# Neural-network predictions for known or invented materials (not simulated directly)

When β-Ga₂O₃ (010) covered by MnSi is calculated with ML-r²SCAN with HSE06 band edges (remark: this method failed a lab check), the Schottky barrier height for electrons is 0.5 eV.

We ran ML-r²SCAN with HSE06 band edges on LaZn on Ge(111) (remark: this method failed a lab check) and found that its Schottky barrier height for electrons is 0.4 eV.